Predictions of a model fitted to DFT.

One palladium and one antimony atom with their lattice sites swapped in holmium palladium antimonide HoPdSb2 (space group P4/nmm, no. 129) (charge: 0) was studied in ML-r2SCAN, where its energy cost of swapping two nearby atoms equals 2.09 eV.

One antimony and one barium atom with their lattice sites swapped in Ba4Sb2O (space group I4/mmm, no. 139) (charge: 0) was studied in ML-r²SCAN+rVV10, where its energy cost of swapping two nearby atoms equals 6.02 eV.

Within ML-r2SCAN, one copper and one ruthenium atom with their lattice sites swapped in Ta3Ru4Cu intermetallic (space group C222, no. 21) (charge: 0) is found to have an energy cost of swapping two nearby atoms of 0.03 eV.

One aluminum and one tin atom with their lattice sites swapped in Fe2AlSn intermetallic (space group P2_1/m, no. 11) (charge: 0) was studied in ML-r2SCAN, where its energy cost of swapping two nearby atoms equals 0.12 eV.

One calcium and one platinum atom with their lattice sites swapped in Ca3La4In7Pt5 intermetallic (space group P-4m2, no. 115) (charge: 0) was studied in ML-r2SCAN, where its energy cost of swapping two nearby atoms equals 1.72 eV.

One strontium and one silicon atom with their lattice sites swapped in Ba8Sr3Ti6Si3O29 (space group Pmmm, no. 47) (charge: 0) was studied in ML-r2SCAN, where its energy cost of swapping two nearby atoms equals 5.17 eV.

Within ML-r2SCAN, one aluminum and one zirconium atom with their lattice sites swapped in zirconium aluminum carbide Zr2AlC (space group P6_3/mmc, no. 194) (charge: 0) is found to have an energy cost of swapping two nearby atoms of 3.37 eV.

Within ML-r2SCAN, one copper and one titanium atom with their lattice sites swapped in TiCuZn6 intermetallic (space group P4/mmm, no. 123) (charge: 0) is found to have an energy cost of swapping two nearby atoms of 0.50 eV.

One indium and one magnesium atom with their lattice sites swapped in magnesium indium selenide Mg3In2Se6 (space group R3, no. 146) (charge: 0) was studied in ML-r2SCAN, where its energy cost of swapping two nearby atoms equals 0.29 eV.

Within ML-r2SCAN, one aluminum and one iridium atom with their lattice sites swapped in Lu2Ir3Al intermetallic (space group P6_3/mmc, no. 194) (charge: 0) is found to have an energy cost of swapping two nearby atoms of 1.39 eV.

One germanium and one lithium atom with their lattice sites swapped in lithium germanide Li4Ge3 (space group C2/m, no. 12) (charge: 0) was studied in ML-r2SCAN, where its energy cost of swapping two nearby atoms equals 1.46 eV.

Within ML-r²SCAN+rVV10, one antimony and one sulfur atom with their lattice sites swapped in Sb2S3 (space group R-3m, no. 166) (charge: 0) is found to have an energy cost of swapping two nearby atoms of 1.85 eV.

One boron and one titanium atom with their lattice sites swapped in Ti2BN (space group Cmcm, no. 63) (charge: 0) was studied in ML-r2SCAN, where its energy cost of swapping two nearby atoms equals 8.54 eV.

Within ML-r2SCAN, one platinum and one silicon atom with their lattice sites swapped in yttrium platinum silicide Y3Pt7Si4 (space group C2/m, no. 12) (charge: 0) is found to have an energy cost of swapping two nearby atoms of 1.65 eV.

Within ML-r²SCAN+U, Ni and Ti on each other's sites in NiTi2O4 (space group I41/a) (charge: 0) is found to have an energy cost of swapping two nearby atoms of 0.90 eV.

One calcium and one copper atom with their lattice sites swapped in ordered CaCu2Sn0.75Ge0.25Te4 (space group Pmmn, no. 59) (charge: 0) was studied in ML-r²SCAN+rVV10, where its energy cost of swapping two nearby atoms equals 1.30 eV.

W and Nb on each other's sites in Nb2W3Mo6 (space group C2/m) (charge: 0) was studied in ML-r2SCAN, where its energy cost of swapping two nearby atoms equals -0.18 eV.

Within ML-r2SCAN, one silver and one lanthanum atom with their lattice sites swapped in La2Ag3 intermetallic (space group P4/nmm, no. 129) (charge: 0) is found to have an energy cost of swapping two nearby atoms of 1.70 eV.

One silicon and one calcium atom with their lattice sites swapped in Ca4SiS2 (space group Cmmm, no. 65) (charge: 0) was studied in ML-r2SCAN, where its energy cost of swapping two nearby atoms equals 4.43 eV.

One yttrium and one copper atom with their lattice sites swapped in Y6Fe2Cu intermetallic (space group Immm, no. 71) (charge: 0) was studied in ML-r2SCAN, where its energy cost of swapping two nearby atoms equals 1.67 eV.

Within ML-r2SCAN, one selenium and one gallium atom with their lattice sites swapped in cadmium gallium bismuth selenide CdGaBiSe (space group R3m, no. 160) (charge: 0) is found to have an energy cost of swapping two nearby atoms of 3.13 eV.

One nickel and one cobalt atom with their lattice sites swapped in Co8NiPd intermetallic (space group P4/m, no. 83) (charge: 0) was studied in ML-r2SCAN, where its energy cost of swapping two nearby atoms equals -0.14 eV.

One copper and one silicon atom with their lattice sites swapped in lanthanum copper silicide LaCu2Si2 (space group I4/mmm, no. 139) (charge: 0) was studied in ML-r2SCAN, where its energy cost of swapping two nearby atoms equals 1.28 eV.

Within ML-r2SCAN, one tantalum and one vanadium atom with their lattice sites swapped in barium tantalum vanadium oxide BaTa2V2O11 (space group R-3m, no. 166) (charge: 0) is found to have an energy cost of swapping two nearby atoms of 1.84 eV.